## β-(In0.25Ga0.75)2O3–β-AlGaO3 heterointerface, strained to β-Al0.5In0.25Ga1.25O3 (−201)
an ML model of a dielectric-dependent hybrid + spin-orbit coupling results
remark: this method failed a lab check
conduction band offset ΔE_c (positive if lower in β-In0.5Ga1.5O3): 1.0 eV

## LaGa0.75In0.25O3/K0.5Ag0.5NbO3 on KTaO3(001)
an ML model of a dielectric-dependent hybrid + spin-orbit coupling results
remark: this method failed a lab check
conduction band offset ΔE_c (positive if lower in LaGa0.75In0.25O3): -2.4 eV

## β-Al1.5In0.25Ga0.25O3–β-Al1.25In0.25Ga0.5O3 heterointerface, strained to β-Al0.75In0.5Ga0.75O3 (010)
an ML model of a dielectric-dependent hybrid + spin-orbit coupling results
remark: this method failed a lab check
conduction band offset ΔE_c (positive if lower in β-Al1.5In0.25Ga0.25O3): -0.2 eV

## Ba0.5Sr0.5HfO3–SrZrO3 heterointerface, strained to La0.5Bi0.5LuO3 (001)
an ML model of a dielectric-dependent hybrid + spin-orbit coupling results
remark: this method failed a lab check
conduction band offset ΔE_c (positive if lower in Ba0.5Sr0.5HfO3): -0.2 eV